Rough figures, taken from calculations and perturbed at random.

For the E_seg,min for the Ru host with Au solute at T = 900 K, the approximate DFT-r2SCAN value is -0.87 eV.
Estimated electron barrier from InSe into MgS for MgS(100) [Fm-3m] on an InSe(0001) [P-6m2] substrate (approximate r2SCAN+rVV10 with HSE06 band edges): 2.1 eV.
What does approximate r2SCAN+rVV10 with HSE06 band edges give for the hole barrier from In2Se3-oct into MoSeTe of 1L-MoSeTe/1L-In2Se3-oct (remark: unreliable, as it has next to no gap; this method failed a lab check: barrier for holes)? about -1.0 eV.
Approximate DFT-r2SCAN puts the metastable (2−/3−) charge transition level above the VBM for Ba on Hf's site next to C on O's site in monoclinic HfO2 (P21/c) (remark: Ba_Hf–C_O(-2) has rearranged away from the named sites; the host may rearrange around Ba_Hf–C_O(-2)) at about 4.53 eV.
Note that the approximate r2SCAN+rVV10 with HSE06 band edges electron barrier from Te into DyNiSb for DyNiSb(100) [F-43m] on a Te(10-10) [P3121] substrate (remark: 4f levels left out) is about -0.18 eV.
